Rough figures, taken from calculations and perturbed at random.

System: O as an interstitial at the interface of Ge on Si(110) (1.59×10¹⁴ per cm²); functional: approximate r2SCAN meta-GGA; segregation energy (from the interior of Ge): -1.57 eV.
In the case of Cd in place of Ga or In at the interface of In0.5Ga0.5As on InP(001) (1.43×10¹⁴ per cm²), the segregation energy (from the interior of In0.5Ga0.5As) from approximate r2SCAN meta-GGA is about 0.1 eV.
For reference, the approximate HSE06 hybrid DFT migration barrier (in all three dimensions) for migration of the Cl interstitial in GaN (#186, wurtzite, q=+1) is 1.73 eV.
With approximate r2SCAN+rVV10 with HSE06 band edges, the valence offset (film less substrate) for a film of CuInS2 (110) [I-42d] on Bi2Al4O9 (010) [Pbam] is about 1.4 eV.
Approximate r2SCAN+rVV10 with HSE06 band edges puts the hole barrier for ZrS3 monolayer in contact with Ti (10-11) (remark: the sheet didn't stay whole; this method failed a lab check: a barrier's change between two contacts, against spectra) at 1.6 eV.
At the approximate r2SCAN (VASP, relaxed) level, the shift of the electron barrier for a-Ti0.50Si0.50/Si interface model 23 with B_Si in plane 4 (site 1, 4 Si in the first shell) is 0.68 eV.
Estimated binding energy (positive if they attract) (N_O(-1) + Ti_Hf(-2) → N_O–Ti_Hf(-3)) for Ti replacing Hf paired with N replacing O in polar orthorhombic HfO2 (#29) (approximate HSE06 hybrid DFT): about -1.3 eV.
At the approximate r2SCAN+rVV10 level, the work of separation for a film of TbAs (100) [Fm-3m] on MgAl2O4 (100) [Fd-3m] (remark: this method failed a lab check: work of separation) is 2.0 J/m².
For reference, the approximate r2SCAN meta-GGA metastable transition level above valence band (+1/0) for C replacing N paired with C replacing N in sinoite (Si2N2O) is about -0.72 eV.
According to approximate HSE06 hybrid DFT, the metastable transition level below conduction band (+3/+2) for C on O's site next to interstitial Li in α-quartz SiO2 (P3221) (remark: the host may rearrange around C_O–Li_i(+3); C_O–Li_i(+3) may not be converged) equals about 6.30 eV.
Here the work of separation for a film of AlB2 (0001) [P6/mmm] on LaSb (100) [Fm-3m] is given by approximate r2SCAN+rVV10 as about 1.4 J/m².
The predicted lowest energy found relative to the nearest pair (charge -3, 4.0 Å apart) for Y replacing Hf paired with C replacing O in polar orthorhombic HfO2 (#29), using approximate r2SCAN meta-GGA, is -0.50 eV.
Estimated conduction offset (film less substrate) for Pm-3m RbHgF3(110) on Pnma MoO3(100) (approximate r2SCAN+rVV10 with HSE06 band edges): 1.30 eV.
The approximate r2SCAN meta-GGA result for the unrelaxed work of separation of Al3Co/a-ZrO2 (remark: a learned potential made the glass) is 2.15 J/m².
For the As-doped a-Ti0.50(Si,Ge)0.50/Si0.5Ge0.5 contact (sample 9, dopant on Ge site 3 in plane 5, with 3 Ge and 1 Si neighbors), approximate r2SCAN (VASP, relaxed) gives the segregation energy from the bulk as about -0.38 eV.
If approximate r2SCAN with HSE06 band edges is used for the interface between NiSi2 and Si (001) (remark: this method failed its lab check), the resulting hole barrier is about 1.11 eV.
The electron barrier from the first layer into the second obtained with approximate dielectric-dependent hybrid with spin–orbit coupling for KNbO3/SrHfO3 on KNbO3(001) (remark: this method failed a lab check: barrier for electrons) is 3.03 eV.
